{"compound": "ordered LiZn2In0.5Ga0.5Se2O2(11-1) slab", "space_group": "P2_1/c, no. 14", "method": "ML-DFT-r2SCAN", "ionization potential [eV]": 5.81}
{"compound": "AsAuBa2(311) slab", "space_group": "Fm-3m, no. 225", "method": "ML-r2SCAN+rVV10", "ionization potential [eV]": 2.99}
{"compound": "ordered Ge0.25Si0.75C(010) slab", "space_group": "Pmc2_1, no. 26", "method": "ML-DFT-r2SCAN", "ionization potential [eV]": 5.47}
{"compound": "ordered K0.8Na0.2NbO3(110) slab", "space_group": "Pm, no. 6", "method": "ML-DFT-r2SCAN", "ionization potential [eV]": 6.13}
{"compound": "KO4Tc(010) slab", "space_group": "Pbcn, no. 60", "method": "ML-r2SCAN+rVV10", "ionization potential [eV]": 7.85}
{"compound": "AsInTe(100) slab", "space_group": "Pnma, no. 62", "method": "ML-r2SCAN+rVV10", "ionization potential [eV]": 5.10}
{"compound": "N6Nb3Sc(111) slab", "space_group": "Ia-3, no. 206", "method": "ML-DFT-r2SCAN", "ionization potential [eV]": 5.60}
{"compound": "BiGa2P(110) slab", "space_group": "I-42d, no. 122", "method": "ML-DFT-r2SCAN", "ionization potential [eV]": 4.69}